Surrogate-model predictions for real and hypothetical materials.

[ML-HSE06] Y4Te2SeS4 (C2/m): estimated band gap = 2.25 eV
[ML-HSE06] monoclinic Zn2AuSbO6 (C2/m): estimated band gap = 2.99 eV
[ML-HSE06] Na3La3Sn4Ge2Se12 (C2): estimated band gap = 1.29 eV
[ML-G0W0 with spin-orbit coupling] monoclinic Zn2TiON2 (P21): estimated band gap = 3.63 eV
[ML-HSE06] (H3O)CdI2Cl (P-3m1): estimated band gap = 2.92 eV
[ML-HSE06] Na3Ca3AlAs4 (P63mc): estimated band gap = 1.54 eV
[ML-HSE06] Fe15Co15Ag2B32 (Cm): estimated band gap = 0.00 eV
[ML-HSE06] monoclinic In2NbO5 (Cc): estimated band gap = 2.55 eV
[ML-HSE06] orthorhombic Sr2CrSbPd10 (Fmmm): estimated band gap = 0.00 eV
[ML-HSE06] monoclinic Na2SnNiF6 (P21/c): estimated band gap = 4.39 eV
[ML-HSE06] trigonal Y7TiIr16O48 (P31m): estimated band gap = 0.20 eV
[an ML model of an optimally tuned hybrid with spin-orbit coupling] Mn2AlZn2GaAg2Te8 (P-1): estimated band gap = 1.84 eV